{"formula": "amorphous Si66Al31Mg3 oxide", "xc": "ML-r²SCAN", "remark": "a learned potential made the glass", "static relative permittivity": 4.86}
{"formula": "face-centered cubic Au(100) grown on cubic YSb(100)", "xc": "ML-r²SCAN+rVV10", "remark": "this method failed a lab check", "ideal work of separation [J/m^2]": 1.76}
{"formula": "orthorhombic NiSi(001)/orthorhombic InS(010) stack, lattice match 2", "xc": "ML-r²SCAN+rVV10 with HSE06 band edges", "remark": "this method failed a lab check", "barrier height ΦBn [eV]": 0.91}
{"formula": "Cs2NaLiHfO4", "sg": "P-1", "case": "(010) surface", "xc": "ML-r²SCAN", "valence band maximum below the vacuum level [eV]": 3.56}
{"formula": "Y2C/GaAs(001)", "xc": "ML-r²SCAN with HSE06 band edges", "remark": "this method failed a lab check", "barrier height ΦBn [eV]": 0.19}
{"formula": "Li2PdO2 (013)", "sg": "Immm, no. 71", "xc": "ML-r²SCAN", "E_surf [J/m^2]": 0.88}
{"formula": "Fr3TlI4Cl16", "sg": "Pmna", "xc": "ML-r²SCAN+rVV10", "hole effective mass [m_0]": 4.7}
{"formula": "InSiS3", "sg": "C2/m, no. 12", "case": "F_S", "xc": "ML-r²SCAN+rVV10 with HSE06 band edges", "remark": "further charges may be stable", "(0/+) thermodynamic transition level above the valence band edge [eV]": 1.75}
{"formula": "AgHgVO4", "sg": "C2/c, no. 15", "xc": "ML-GW (G0W0 from HSE06)", "predicted E_gap [eV]": 3.33}
{"formula": "W3V4(AsO4)6", "sg": "P-3m1, no. 164", "xc": "ML-r²SCAN+U", "electron effective mass [m_0]": 6.3}
{"formula": "Hf/SiGe(110)", "xc": "ML-r²SCAN", "interface energy per unit area [J/m^2]": -0.78}
{"formula": "Rb4SeS3", "sg": "P-1", "case": "Rb migration by the vacancy mechanism, charge: 2, path: the easiest", "xc": "ML-HSE06 on a learned potential's paths", "migration barrier [eV]": 0.36}